A fitted model's guesses for possibly hypothetical materials:

N on S's site in BaRh2Sn4S6 in P-1 (in the growth that favours it most) was studied in ML-r2SCAN with HSE06 band edges (remark: further charges may be stable), where its formation energy with Fermi level in mid gap equals 2.38 eV.

Zn on Hf's site in Hf2ZrGeO8 in I-42m (in the growth that favours it most) was studied in ML-r2SCAN with HSE06 band edges (remark: further charges may be stable), where its formation energy with Fermi level in mid gap equals 0.27 eV.

Within ML-r2SCAN with HSE06 band edges, F_{O} in O₃Y₂ in P3̄m1 (in the growth limit that most favours this defect) (remark: further charges may be stable) is found to have a formation energy with Fermi level in mid gap of -1.46 eV.

Fe_{Sb} in K₃Sb in Fm3̄m (in the growth limit that most favours this defect) was studied in ML-r2SCAN+rVV10 with HSE06 band edges (remark: further charges may be stable), where its formation energy with Fermi level in mid gap equals 1.99 eV.

N on Se's site in CdBaSe2 in Cm (in the growth that favours it most) was studied in ML-r2SCAN+rVV10 with HSE06 band edges (remark: further charges may be stable), where its formation energy with Fermi level in mid gap equals 3.29 eV.

P_{S} in Mg₂STe in I4̄2d was studied in an ML model of the study of a defect (r2SCAN, against HSE06's band edges) (remark: further charges may be stable), where its defect's formation energy in mid-gap, under the growth that favours it equals 0.79 eV.

Wᵢ in NaO₉VW₂ in P2₁2₁2₁ (in the growth limit that most favours this defect) was studied in ML-r2SCAN with HSE06 band edges (remark: further charges may be stable), where its formation energy with Fermi level in mid gap equals -2.24 eV.

Within an ML model of the study of a defect (r2SCAN, against HSE06's band edges), Mgᵢ in Ir₄RuSb₆Ta₂Y₂ in P1̄ (remark: further charges may be stable) is found to have a defect's formation energy in mid-gap, under the growth that favours it of 2.13 eV.

V_{Sc} in CaHfS₆Sc₂ in R3 (in the growth limit that most favours this defect) was studied in ML-r2SCAN with HSE06 band edges (remark: further charges may be stable), where its formation energy with Fermi level in mid gap equals 1.72 eV.

W_{Be} in Be₂HgP₂ in P3m1 (in the growth limit that most favours this defect) was studied in ML-r2SCAN with HSE06 band edges (remark: further charges may be stable), where its formation energy with Fermi level in mid gap equals 3.25 eV.

Within an ML model of the study of a defect (r2SCAN, against HSE06's band edges, with one trapped carrier's self-interaction removed), Hᵢ in N₃TaZn₂ in Cmc2₁ (remark: further charges may be stable) is found to have a defect's formation energy in mid-gap, under the growth that favours it of 1.01 eV.

Within ML-r2SCAN with HSE06 band edges, Coᵢ in AgNiS₃Sb in P2₁2₁2₁ (in the growth limit that most favours this defect) (remark: further charges may be stable) is found to have a formation energy with Fermi level in mid gap of 1.59 eV.